Rough figures, taken from calculations and perturbed at random

Task: estimate the approximate DFT (r2SCAN) result for Si_i migration in β-gallium oxide (space group C2/m, #12) (4+ charge state) (remark: In r2SCAN a form with the displaced host atom further from the guest, or the host further rearranged, lies up to 0.2 eV below the lowest compact form).
Answer: migration energy barrier along the [0 0 1] direction 1.44 eV

Task: estimate the approximate DFT (r2SCAN) result for Pd_i migration in wurtzite zinc oxide (space group P6_3mc, #186) (1+ charge state, unpaired electrons: 1).
Answer: migration barrier in the (0 0 1) plane 0.45 eV

Task: estimate the approximate DFT (r2SCAN) result for vacancy-assisted diffusion of substitutional N on O sites in zircon-type ZrSiO4 (space group I4_1/amd, #141) (1- charge state) (remark: At the highest saddle the closed shell isn't the lowest electronic state).
Answer: energy barrier for three-dimensional migration 4.3 eV

Task: estimate the approximate DFT (r2SCAN) result for vacancy-assisted diffusion of substitutional Mg on Mo sites in bcc molybdenum (space group Im-3m, #229).
Answer: energy barrier for three-dimensional migration 1.49 eV

Q: What does approximate hybrid DFT (HSE06) give for P_i migration in orthorhombic yttrium fluoride (space group Pnma, #62) (1- charge state)?
A: The migration energy barrier along the [0 1 0] direction is 0.58 eV.

Task: estimate the approximate DFT (r2SCAN) result for F_i migration in rock-salt titanium carbide (space group Fm-3m, #225).
Answer: energy barrier for three-dimensional migration 4.75 eV

Task: estimate the approximate DFT (r2SCAN) result for La_i migration in tetragonal tin monoxide (space group P4/nmm, #129) (3+ charge state) (remark: In r2SCAN a form with the displaced host atom further from the guest, or the host further rearranged, lies up to 0.3 eV below the lowest compact form).
Answer: migration barrier in the (0 0 1) plane 1.45 eV

Q: What does approximate DFT (r2SCAN) give for Ar_i migration in rutile tin dioxide (space group P4_2/mnm, #136) (neutral charge state)?
A: The migration energy barrier along the [0 0 1] direction is 0.19 eV.

Task: estimate the approximate DFT (r2SCAN) result for vacancy-assisted diffusion of substitutional Ga on Ta sites in rock-salt tantalum carbide (space group Fm-3m, #225) (remark: The lowest form has the vacancy as far from the guest as the definition allows, so they may repel, and be kept together only by the definition).
Answer: energy barrier for three-dimensional migration 4.72 eV

Task: estimate the approximate hybrid DFT (HSE06) result for vacancy-assisted diffusion of substitutional C on O sites in bixbyite yttrium oxide (space group Ia-3, #206) (neutral charge state).
Answer: energy barrier for three-dimensional migration 2.53 eV

Task: estimate the approximate DFT (r2SCAN) result for Ca migration by the vacancy mechanism in AlN (space group P63mc) (wurtzite, on Al's site, paired with a vacancy of Al, charge -4) (remark: The guest and the vacancy have formal charges of one sign, so they may repel, and be kept together only by the definition).
Answer: migration barrier in the (0 0 1) plane 2.74 eV

Q: What does approximate DFT (r2SCAN) give for vacancy-assisted diffusion of substitutional Na on Be sites in wurtzite beryllium oxide (space group P6_3mc, #186) (3- charge state) (remark: The guest and the vacancy have formal charges of one sign, so they may repel, and be kept together only by the definition)?
A: The migration barrier in the (0 0 1) plane is 2.2 eV.

Task: estimate the approximate DFT (r2SCAN) result for Ge_i migration in hexagonal lanthanum oxide (space group P-3m1, #164) (4+ charge state) (remark: The lowest form's or the saddle's largest moves, in the smaller cell and then in HSE06, add up to over 0.8 Å, so HSE06's value is less sure).
Answer: migration barrier in the (0 0 1) plane 1.75 eV

Q: What does approximate DFT (r2SCAN) give for vacancy-assisted diffusion of substitutional Mg on Zr sites in monoclinic zirconia (space group P2_1/c, #14) (6- charge state) (remark: The guest and the vacancy have formal charges of one sign, so they may repel, and be kept together only by the definition)?
A: The migration energy barrier along the [0 0 1] direction is 1.73 eV.

Q: What does approximate DFT (r2SCAN) give for vacancy-assisted diffusion of substitutional Ga on Si sites in 4H-silicon carbide (space group P6_3mc, #186) (2- charge state, unpaired electrons: 3) (remark: The lowest form has the vacancy as far from the guest as the definition allows, so they may repel, and be kept together only by the definition; At the lowest form or the saddle a carrier is only weakly bound, and spreads over much of the supercell; If the spin changes on the way, to 1 unpaired electrons, the barrier in r2SCAN could be as low as 3.64 eV; If the spin changes on the way, to 1 unpaired electrons, the barrier in HSE06 could be as low as 3.52 eV)?
A: The migration barrier in the (0 0 1) plane is 3.53 eV.

Q: What does approximate hybrid DFT (HSE06) give for He_i migration in bulk 2H-tungsten disulfide (space group P6_3/mmc, #194) (neutral charge state)?
A: The migration barrier in the (0 0 1) plane is 1.02 eV.